Neural-network predictions.

Calculations on the cubic TiRu(110)/cubic InP(100) interface, lattice match 2 with ML-r2SCAN+rVV10 with HSE06 band edges (remark: this method failed a lab check) yield a Schottky barrier Φ$_n$ of 0.54 eV.
Calculations on amorphous As47La37Mg16 oxide with ML-r2SCAN meta-GGA (remark: a learned potential made the glass) yield an estimated bandgap with tail states of 3.83 eV.
Calculations on the Cu host with O solute at T = 500 K with ML-r2SCAN meta-GGA yield a free energy of solute segregation to grain boundaries of -0.87 eV.
Calculations on a vanadium dopant on a zirconium site in CaZrGeO$_5$ (space group P$\bar{1}$, #2) with ML-HSE06 hybrid DFT (remark: further charges may be stable) yield a (+1/0) charge transition level above the VBM of 2.18 eV.
Calculations on the TaB(111)–Sb(0001) interface with ML-r2SCAN+rVV10 (remark: this method failed a lab check) yield a work of separation of 1.38 J m-2.
With ML-r2SCAN+D3, we obtain for As$_{40}$Se$_{60}$ glass (at.%) (remark: a learned potential made the glass) an estimated E$_g$ excluding tail states of 1.69 eV.
With ML-r2SCAN meta-GGA, we obtain for the HfO$_2$–CaTl interface (remark: a learned potential made the glass; this method failed a lab check) an eWF of 3.29 eV.
Calculations on a neutral yttrium monovacancy in YIr$_2$In$_2$ (space group I4/mmm, #139) (Y-rich) with ML-r2SCAN meta-GGA yield an energy of formation of 4.25 eV.
With ML-r2SCAN meta-GGA, we obtain for the (201) surface plane of LiAgCu$_4$Al$_2$O$_8$ (space group P2$_1$, #4) an ionization potential (IP) of 5.16 eV.
Calculations on an isolated La impurity in bct indium with ML-r2SCAN meta-GGA yield a dissolution energy from the elemental solute of -1.88 eV.
Calculations on a native magnesium interstitial in HgMgS$_2$ (space group Pmn2$_1$, #31) with ML-r2SCAN+rVV10 with HSE06 band edges (remark: further charges may be stable) yield a (+1/0) charge transition level above the VBM of 1.91 eV.
With ML-r2SCAN meta-GGA, we obtain for a neutral oxygen monovacancy in SrSnO$_3$ (strontium stannate) (space group I4/mmm, #139) (O-rich) an energy of formation of 4.52 eV.
With ML-r2SCAN+rVV10, we obtain for amorphous silicon tungsten oxynitride (W/(Si+W) = 0.08, N/(N+O) = 0.25) (remark: a learned potential made the glass) a gravimetric density of 2.95 g/cm^3.
Calculations on Fd-3m ZrW2(111) on C2/c LuNbO4(010) with ML-r2SCAN+rVV10 with HSE06 band edges (remark: this method failed a lab check) yield a Schottky barrier Φ$_n$ of 0.70 eV.
With ML-r2SCAN meta-GGA, we obtain for the (211) surface plane of K$_7$O$_2$Cl$_3$ (space group I4/mmm, #139) an ionization potential (IP) of 2.31 eV.
Calculations on the (011) surface plane of BaBiON (space group P2$_1$/c, #14) (from the bulk band edges) with ML-HSE06 hybrid DFT yield an ionization potential (IP) of 3.74 eV.